crystal  theory  remark  mass density ρ_m [g/cc]
amorphous Ge–Si–Se (8 at.% Ge, 28 at.% Si and 64 at.% Se)  ML-r2SCAN+rVV10  a learned potential made the glass  3.42